ML-r2SCAN+rVV10 with HSE06 band edges predicts that Ag (111)/TiO2-ended SrTiO3 (001) (cubic perovskite type) has an electron barrier of 0.27 eV.
ML-r2SCAN+rVV10 with HSE06 band edges predicts that K (110)/TiO2 (100) (rutile structure) has an electron barrier of 0.17 eV.
ML-r2SCAN+rVV10 with HSE06 band edges gives Al (001)/Cu2O (111) (cuprite type) an electron barrier of 0.84 eV.
ML-r2SCAN+rVV10 with HSE06 band edges gives Hf(0001) on LaPO4(001) (monazite structure) an electron barrier of 2.38 eV.
ML-r2SCAN+rVV10 with HSE06 band edges gives Pt3Sn (111)/Sc2Si2O7 (111) (thortveitite type) an electron barrier of 2.74 eV.
ML-r2SCAN+rVV10 with HSE06 band edges predicts that Ce (001)/Nb2O5 (111) (B-type pentoxide type) has an electron barrier of 0.26 eV.
ML-r2SCAN+rVV10 with HSE06 band edges gives CoAl (110)/HfSiO4 (100) (zircon type) an electron barrier of 2.63 eV.
ML-r2SCAN+rVV10 with HSE06 band edges gives Na(110) on In2O3(110) (bixbyite structure) an electron barrier of -0.54 eV.
ML-r2SCAN+rVV10 with HSE06 band edges predicts that RuAl(110) on MgF2(101) (rutile structure) has an electron barrier of 3.16 eV.
ML-r2SCAN+rVV10 with HSE06 band edges gives Cr (110)/NaTaO3 (120) (orthorhombic perovskite type) an electron barrier of 0.00 eV.
ML-r2SCAN+rVV10 with HSE06 band edges gives Ru(0001) on MgF2(100) (rutile structure) an electron barrier of 3.03 eV.
ML-r2SCAN+rVV10 with HSE06 band edges gives K (110)/LaOBr (001) (matlockite type) an electron barrier of 0.28 eV.
ML-r2SCAN+rVV10 with HSE06 band edges gives Ni(001) on Li3PO4(110) (lithiophosphate structure) an electron barrier of 4.45 eV.
ML-r2SCAN+rVV10 with HSE06 band edges gives Ru(0001) on TeO2(101) (paratellurite structure) an electron barrier of 1.83 eV.
ML-r2SCAN+rVV10 with HSE06 band edges gives Cu (001)/MgSiN2 (100) (β-NaFeO2 type) an electron barrier of 3.26 eV.
ML-r2SCAN+rVV10 with HSE06 band edges gives CoAl (110)/MgTiO3 (10−14) (ilmenite type) an electron barrier of 1.06 eV.